According to ML-r²SCAN+rVV10 with HSE06 band edges, FeNi3(111)/CaF2(111) (remark: this method failed a lab check) has a Φ_Bp of 5.9 eV.

At the ML-r²SCAN+rVV10 with HSE06 band edges level, CoPt(001)/ZnSiAs2(110), lattice match 2 (remark: this method failed a lab check) shows a Φ_Bp of 0.7 eV.

According to ML-r²SCAN+rVV10 with HSE06 band edges, Fm-3m TiN(100) on Pna21 ZnCl2(110), fit 3 (remark: this method failed a lab check) has a Φ_Bp of 4.5 eV.

According to ML-r²SCAN+rVV10 with HSE06 band edges, Pd(111)/Ba2ZrS4(001) (remark: this method failed a lab check) has a Φ_Bp of 1.8 eV.